ML-r²SCAN+U predicts that Na8Mn5Sn2O17 [No. 3] has an average phonon frequency ⟨ω⟩ of 342 cm⁻¹.
ML-r²SCAN+U gives LaTiNbO6 [No. 149] an average phonon frequency ⟨ω⟩ of 350 cm⁻¹.
ML-r²SCAN gives BCl [Pa-3] an average phonon frequency ⟨ω⟩ of 454 cm⁻¹.
ML-r²SCAN predicts that Sr2WO4 [No. 70] has an average phonon frequency ⟨ω⟩ of 290 cm⁻¹.
ML-r²SCAN gives Y2MgO4 [No. 227] an average phonon frequency ⟨ω⟩ of 328 cm⁻¹.
ML-r²SCAN predicts that strontium nitride chloride [No. 111] has an average phonon frequency ⟨ω⟩ of 179 cm⁻¹.
ML-r²SCAN gives sodium tetrafluoroaurate [No. 140] an average phonon frequency ⟨ω⟩ of 259 cm⁻¹.
ML-r²SCAN predicts that In3Ge3Pt9Rh7 [Pm-3m] has an average phonon frequency ⟨ω⟩ of 135 cm⁻¹.
ML-r²SCAN+rVV10 gives BiLaSe3 [No. 11] an average phonon frequency ⟨ω⟩ of 108 cm⁻¹.
ML-r²SCAN gives LiMo(PO4)2 [No. 12] an average phonon frequency ⟨ω⟩ of 495 cm⁻¹.
ML-r²SCAN predicts that GeGa4P4Se [No. 160] has an average phonon frequency ⟨ω⟩ of 228 cm⁻¹.
ML-r²SCAN+rVV10 gives FrCs7Sn4Br21Cl3 [No. 1] an average phonon frequency ⟨ω⟩ of 97 cm⁻¹.
ML-r²SCAN gives La2MnO4 [No. 130] an average phonon frequency ⟨ω⟩ of 263 cm⁻¹.
ML-r²SCAN predicts that La3NiAlO7 [No. 173] has an average phonon frequency ⟨ω⟩ of 318 cm⁻¹.
ML-r²SCAN gives Sr3LaRhO6 [R-3c] an average phonon frequency ⟨ω⟩ of 270 cm⁻¹.
ML-r²SCAN gives NiIn2 [No. 225] an average phonon frequency ⟨ω⟩ of 128 cm⁻¹.
ML-r²SCAN+rVV10 gives NaY2O3F [P21/m] an average phonon frequency ⟨ω⟩ of 293 cm⁻¹.
ML-r²SCAN gives Ba3Sr6B3SbAs2O9 [No. 194] an average phonon frequency ⟨ω⟩ of 325 cm⁻¹.
ML-r²SCAN+rVV10 gives SrThTe3 [No. 15] an average phonon frequency ⟨ω⟩ of 93 cm⁻¹.
ML-r²SCAN gives Sr4Tl2B2PdO12 [No. 2] an average phonon frequency ⟨ω⟩ of 368 cm⁻¹.
ML-r²SCAN gives Ho2ZnO4 [No. 62] an average phonon frequency ⟨ω⟩ of 305 cm⁻¹.
ML-r²SCAN+U gives Bi2Ni2O5 [No. 84] an average phonon frequency ⟨ω⟩ of 308 cm⁻¹.
ML-r²SCAN+rVV10 gives CdAlF4 [No. 2] an average phonon frequency ⟨ω⟩ of 310 cm⁻¹.
ML-r²SCAN+rVV10 gives Ba2MgBi2 [No. 9] an average phonon frequency ⟨ω⟩ of 96 cm⁻¹.